Estimates for ideal, clean interfaces

| compound | method | remark | result |
|---|---|---|---|
| P63/mmc Ti(10-10) on Fm-3m Ag(110) | ML-estimated r2SCAN+rVV10 | - | separation work 2.88 J m⁻² |
| Au(001)/YSi(111) | ML-estimated r2SCAN+rVV10 | this method has passed no lab check, and failed one on pairs that react | ideal work of separation (W_sep) 2.5 J m⁻² |
| CoSn₂(101) deposited on Cu₂MgSiSe₄(010) | ML-estimated r2SCAN+rVV10 | this method failed a lab check: work of separation | separation work 0.69 J m⁻² |
| Pmmn TaNi3(001) on Cmcm YGe3(001) | ML-estimated r2SCAN+rVV10 | - | separation work 3.27 J m⁻² |
| Al(001) on SnO2(101) (rutile structure) | ML-estimated r2SCAN+rVV10 | this method failed a lab check: a work of adhesion's change between two substrates | ideal work of separation (W_sep) 2.75 J m⁻² |
| GaP(100) deposited on K₂SiF₆(110) | ML-estimated r2SCAN+rVV10 | - | separation work 0.27 J m⁻² |
| Hf(0001) on Ti-ended Ti5Si3(10−11) (Mn5Si3 structure) | ML-estimated r2SCAN+rVV10 | this method has passed no lab check, and failed one on pairs that react | ideal work of separation (W_sep) 3.73 J m⁻² |
| P63/mmc NiSb(10-10) on I-42m Cu2ZnGeS4(110) | ML-estimated r2SCAN+rVV10 | this method failed a lab check: work of separation | separation work 0.77 J m⁻² |
| TbAs(100) deposited on SnO₂(110) | ML-estimated r2SCAN+rVV10 | this method failed a lab check: work of separation | separation work 1.41 J m⁻² |
| Pt₃Ge(211) deposited on LaRu₂(111) | ML-estimated r2SCAN+rVV10 | - | separation work 3.56 J m⁻² |
| R-3c NdAlO3(11-20) on I4/mcm Ba3SiO5(001) | ML-estimated r2SCAN+rVV10 | - | separation work 1.14 J m⁻² |
| HoRh(100) deposited on LiRhO₂(101̄4) | ML-estimated r2SCAN+rVV10 | this method failed a lab check: work of separation | separation work 3.46 J m⁻² |
| Sn(110) deposited on TaB₂(0001) | ML-estimated r2SCAN+rVV10 | - | separation work 3.13 J m⁻² |
| fcc Co(100) deposited on tetragonal HfO₂(101) | ML-estimated r2SCAN+rVV10 | this method failed a lab check: work of separation | separation work 1.49 J m⁻² |
| Pm-3m MgPd(111) on Cmcm ZrGe2(021) | ML-estimated r2SCAN+rVV10 | - | separation work 2.65 J m⁻² |
| LaAsTe(001) deposited on RuGa₂(001) | ML-estimated r2SCAN+rVV10 | - | separation work 1.49 J m⁻² |